# Approximate values from a learned model for possibly hypothetical materials (not calculations)

Task: estimate the ML-r2SCAN meta-GGA result for Hf16Al3Tc3Sn6 [Immm].
Answer: elastic modulus c11 225 GPa

Task: estimate the ML-r2SCAN meta-GGA result for VNi4Al5 [P4/mmm].
Answer: elastic modulus c11 230 GPa

Q: What does ML-r2SCAN meta-GGA give for NiCuZnSn [F-43m]?
A: The elastic modulus c11 is 151 GPa.

Task: estimate the ML-r2SCAN+rVV10 and r2SCAN result for Hg2InGaTe4 [I-4].
Answer: elastic modulus c11 51 GPa

Task: estimate the ML-r2SCAN meta-GGA result for La2TiCaAs2O2 [P-4m2].
Answer: elastic modulus c11 138 GPa

Task: estimate the ML-r2SCAN meta-GGA result for HfTaV2Ge2 [P4mm].
Answer: elastic modulus c11 211 GPa

Q: What does ML-r2SCAN meta-GGA give for Sc6In3Ge2Au12 [Immm]?
A: The elastic modulus c11 is 148 GPa.

Task: estimate the ML-r2SCAN+rVV10 result for Mg2TeSe [I-42d].
Answer: elastic modulus c11 59 GPa

Q: What does ML-r2SCAN meta-GGA give for Ba2TaPaO6 [Fm-3m]?
A: The elastic modulus c11 is 294 GPa.

Task: estimate the ML-r2SCAN meta-GGA result for ScGaIn3 [I4mm].
Answer: elastic modulus c11 92 GPa

Q: What does ML-r2SCAN meta-GGA give for Ba2GaSi2 [C2/m]?
A: The elastic modulus c11 is 74 GPa.

Q: What does ML-r2SCAN meta-GGA give for LaCaMg6 [R-3m]?
A: The elastic modulus c11 is 73 GPa.

Q: What does ML-r2SCAN+rVV10 give for La5SnAu4 [I4/m]?
A: The elastic modulus c11 is 89 GPa.

Q: What does ML-r2SCAN meta-GGA give for ScTa2O6F [Imma]?
A: The elastic modulus c11 is 376 GPa.

Q: What does ML-r2SCAN+rVV10 give for Cu2CdSnTeS3 [Cm]?
A: The elastic modulus c11 is 107 GPa.

Q: What does ML-r2SCAN meta-GGA give for ScCrSi2 [Cmcm]?
A: The elastic modulus c11 is 200 GPa.